Machine-learning estimates (not first-principles results)

With ML-r2SCAN, we obtain for Pd2Sn3Sr (space group C2/m) a heat of formation of -0.60 eV atom⁻¹. With ML-r2SCAN+rVV10, we obtain for Au4C3In4Ir4Zr (space group I-4m2) a heat of formation of -0.20 eV atom⁻¹. With ML-r2SCAN+rVV10, we obtain for GeRbTe2 (space group Pbam) a heat of formation of -0.59 eV atom⁻¹. With ML-r2SCAN, we obtain for BiIn2O12Te3Tl (space group C2/c) a heat of formation of -1.31 eV atom⁻¹. With ML-r2SCAN+U, we obtain for CsF17Mo3SrY (space group Imma) a heat of formation of -3.28 eV atom⁻¹. With ML-r2SCAN, we obtain for Mn2Ga7Co3Cu39 (space group C2/m) a heat of formation of -0.03 eV atom⁻¹. With ML-r2SCAN, we obtain for Al5GaTe9 (space group Cm) a heat of formation of -0.51 eV atom⁻¹. Calculations on Er2Ge3Zn (space group Pnma) with ML-r2SCAN yield a heat of formation of -0.72 eV atom⁻¹. Calculations on Bi2O7Sn2 (space group C2) with ML-r2SCAN+U+rVV10 yield a heat of formation of -1.67 eV atom⁻¹. With ML-HSE06, we obtain for Al4Bi2Ca2O11 (space group Cmcm) a heat of formation of -2.62 eV atom⁻¹. Calculations on C6H20N3O8P (space group P2_1) with ML-r2SCAN+rVV10 yield a heat of formation of -0.72 eV atom⁻¹. Calculations on Ca3In3Te2TlZr9 (space group Fm-3m) with ML-r2SCAN yield a heat of formation of -0.49 eV atom⁻¹. Calculations on Li3Ga2P6N9 (space group Fdd2) with ML-r2SCAN+rVV10 yield a heat of formation of -0.69 eV atom⁻¹. With ML-r2SCAN, we obtain for CuMg4Pd2Zn (space group Cmcm) a heat of formation of -0.41 eV atom⁻¹. With ML-r2SCAN, we obtain for Bi5SbTi16 (space group P-6m2) a heat of formation of -0.22 eV atom⁻¹. With ML-r2SCAN+rVV10, we obtain for Ca3Pb2Se5S15 (space group C2221) a heat of formation of -0.65 eV atom⁻¹. Calculations on C8In10Pd7Sr14 (space group P4/mmm) with ML-r2SCAN yield a heat of formation of -0.46 eV atom⁻¹. With ML-r2SCAN, we obtain for Al3OTi12 (space group P4/mmm) a heat of formation of -0.55 eV atom⁻¹. With ML-r2SCAN+rVV10, we obtain for RaSe3Zr (space group P6_3/mmc) a heat of formation of -1.88 eV atom⁻¹. Calculations on Bi4In3S24Y9 (space group C2/c) with ML-r2SCAN yield a heat of formation of -1.57 eV atom⁻¹. With ML-r2SCAN, we obtain for BiNaP2Se6 (space group P2_1) a heat of formation of -0.46 eV atom⁻¹. With ML-r2SCAN, we obtain for Co2O5Tc (space group I4_1/a) a heat of formation of -1.38 eV atom⁻¹. Calculations on Ca6IrPtSr2 (space group Fm-3m) with ML-r2SCAN yield a heat of formation of -0.36 eV atom⁻¹. Calculations on LiHCO3 (space group P21/c) with ML-r2SCAN+rVV10 yield a heat of formation of -1.66 eV atom⁻¹.